Estimates, from a fitted model

# ML-estimated lattice parameter a [ångströms]; ML-estimated bulk modulus [GPa]
KTmTe2 (R-3m, no. 166), 4.451, 31
Mg0.56Cu0.14Co0.15Li0.15Hf2 (P6/mmm, no. 191), 9.16, 100
HfZrTa (Im-3m, no. 229), 3.525, 110
DyBiSe (P4/nmm, no. 129), 4.117, 68
CdSiN2 (R-3m), 4.203, 170
ErNi2PGe (I4/mmm, no. 139), 4.019, 140
Li0.084Na0.616Ba0.3Nb0.55Zr0.45O3 (Pm-3m, no. 221), 4.541, 120
Ge16Sb5Pd10 (F-43m, no. 216), 7.05, 110
Cd2ZnO3F (I4/mmm, no. 139), 3.872, 120
MgNi (P4/mmm, no. 123), 2.939, 90
Ga2Pb2O7 (P41212, no. 92), 8.01, 140
Ba0.4Sr1.6Mg2Fe12O22 (R-3m, no. 166), 5.547, 160
RbFe2P2 (I4/mmm, no. 139), 3.709, 50
Er2P7Pt12 (P-6, no. 174), 9.28, 190
KGdSe4 (P4/nbm, no. 125), 6.45, 36
P0.05Nb2As0.95C (P63/mmc), 3.294, 220
EuCaAs2 (P-62m, no. 189), 6.37, 48
NaCaCu2F7 (Fd-3m, no. 227), 8.46, 61
Pt0.01Au0.99 (Fm-3m, no. 225), 5.470, 180
YCo2B2C (I4/mmm, no. 139), 3.563, 190
HgTiF3SO3 (R-3, no. 148), 6.67, 27
SrTi4Pd3S12 (Im-3, no. 204), 9.29, 80
Li(OsO3)2 (Fd-3m), 8.32, 160
Ti2AsCo6 (Fm-3m), 7.83, 190